compound; space group; case; functional; remark; transition level above valence band (0/-1) [eV]
GaN; P4₂/mnm; native N interstitial; ML-DFT-HSE06; further charges may be stable; 2.37
In₉Ga₄BiP₁₂; R3; In vacancy; ML-DD-RSH-CAM; further charges may be stable; 0.61